Surrogate-model predictions

Calculations on N in an interstitial position paired with a N-for-O substitution (Nᵢ–N_O) in monoclinic hafnium dioxide with ML-HSE06 (remark: shallow levels aren't counted) yield an E(0/1+) - E_VBM of 2.42 eV.
With estimated HSE06, we obtain for Ag on Si's site next to interstitial Cr in α-quartz SiO2 (P3221) a binding energy Eb (isolated defects minus complex) for (Ag_Si-Crᵢ)[0] formed from Ag_Si[1-] + Crᵢ[1+] of 4.03 eV.